Predictions of a model fitted to DFT for real and hypothetical materials:

Zr28Ti27N20Mg25 glass was studied in ML-DFT (r2SCAN) (remark: a learned potential made the glass; the modulus is about 15% above a fully relaxed glass's), where its elastic modulus equals 97 GPa.
Within ML-r2SCAN+rVV10, Ge39Sb6Se55 glass (remark: a learned potential made the glass) is found to have an elastic modulus of 24.5 GPa.
Within ML-r2SCAN+rVV10, amorphous Si28H38B34 at 2.274 g/cm³ (remark: a learned potential made the glass) is found to have an elastic modulus of 146 GPa.
glassy Ta75B7Si18 was studied in ML-DFT (r2SCAN) (remark: a learned potential made the glass; the modulus is about 15% above a fully relaxed glass's), where its elastic modulus equals 188 GPa.
Within ML-r2SCAN+rVV10, glassy La25Al18.1O41.6N15.4 (remark: a learned potential made the glass) is found to have an elastic modulus of 93 GPa.
Within ML-r2SCAN+rVV10, 72Ta2O5–15Al2O3–13La2O3 glass (mol%) (remark: a learned potential made the glass) is found to have an elastic modulus of 91 GPa.
Within ML-r2SCAN+rVV10, 24.5La2O3–19.4Ga2O3–34.5ZnO–21.6WO3 glass (mol%) (remark: a learned potential made the glass) is found to have an elastic modulus of 76 GPa.
Within ML-r2SCAN+rVV10, In10Se60Te30 glass (remark: a learned potential made the glass) is found to have an elastic modulus of 18.8 GPa.